Rough figures, taken from calculations and perturbed at random

Within approximate HSE06, a vacant Si site directly beside a single S atom replacing C in 4H-SiC [P63mc] (remark: S_C–v_Si can rearrange into a lower defect) is found to have a transition level above valence band (-1/-2) of 2.06 eV.

Co migration by the interstitial mechanism in Si [Fd-3m] (diamond-cubic, charge +1, unpaired electrons: 2) was studied in approximate r2SCAN, where its migration enthalpy (in all three dimensions) equals 0.08 eV.

Within approximate HSE06, La substituting for Hf directly beside the La-on-Hf substitution in monoclinic HfO2 [P21/c] is found to have a binding energy (positive if they attract) (Fermi level at mid-gap) of -0.13 eV.